ML-G0W0 with spin-orbit coupling predicts that O₇Sn₂Sr₃ (C2) has an estimated E_gap of 4.69 eV.

ML-HSE06+D3 gives Mo₅S₃₆Te₆W₄ (P3) an estimated E_gap of 1.74 eV.

ML-hybrid DFT (HSE06) predicts that Zr3CBi (Cmcm) has an estimated E_gap of 0.00 eV.

ML-hybrid DFT (HSE06) predicts that AsCeCuInN₂ (P4/nmm) has an estimated E_gap of 0.09 eV.

ML-hybrid DFT (HSE06) predicts that Pt3Te22 (Cm) has an estimated E_gap of 0.00 eV.

ML-hybrid DFT (HSE06) predicts that Rb15Sr5Ta4Sb3O30 (Pc) has an estimated E_gap of 3.97 eV.

ML-hybrid DFT (HSE06) predicts that Na₄Pu₃Te₈Zr (R3̄m) has an estimated E_gap of 0.00 eV.

ML-hybrid DFT (HSE06) predicts that Ca2AgSbSe4 (Fmm2) has an estimated E_gap of 0.89 eV.

ML-hybrid DFT (HSE06) gives Co₂F₈LiZn (C2/m) an estimated E_gap of 0.19 eV.

ML-hybrid DFT (HSE06) gives FeGa₂O₈S (Cmmm) an estimated E_gap of 0.93 eV.

ML-hybrid DFT (HSE06) predicts that CaIn₂O (R3̄m) has an estimated E_gap of 0.00 eV.

ML-G0W0 with spin-orbit coupling predicts that Cr₇NO₃₂Sb₈ (Cm) has an estimated E_gap of 1.45 eV.

ML-hybrid DFT (HSE06) predicts that I₆NaPa (Pc) has an estimated E_gap of 2.32 eV.

ML-hybrid DFT (HSE06) predicts that Cl₅FRb₂U (Cm) has an estimated E_gap of 3.45 eV.

ML-HSEsol gives Cl₂F₂₅Li₅Se₃ (C2/m) an estimated E_gap of 4.83 eV.

ML-hybrid DFT (HSE06) predicts that AsO₃Sb (P2₁/c) has an estimated E_gap of 4.57 eV.

ML-hybrid DFT (HSE06) gives LiCa6Ga2AlTe9 (C222) an estimated E_gap of 1.05 eV.

ML-HSE06+D3 predicts that CuLi₂S₄Si (Pmn2₁) has an estimated E_gap of 0.00 eV.

ML-hybrid DFT (HSE06) predicts that NdAl3Si3Ag2Se12 (P-3m1) (remark: 4f levels left out) has an estimated E_gap of 2.38 eV.

ML-hybrid DFT (HSE06) predicts that Mg₄S₃Se₉Zn₈ (R3c) has an estimated E_gap of 2.77 eV.

ML-hybrid DFT (HSE06) gives Nb₆O₁₉Rh₂Sn₄ (Fd3̄m) an estimated E_gap of 0.68 eV.

ML-evGW0 predicts that ErTaO4 (Cmcm) (remark: 4f levels left out) has an estimated E_gap of 5.79 eV.

ML-hybrid DFT (HSE06) predicts that Y2InCrS6 (P-3m1) has an estimated E_gap of 1.92 eV.

ML-hybrid DFT (HSE06) gives CaCl₂Co₂H₆ (C2/m) an estimated E_gap of 3.38 eV.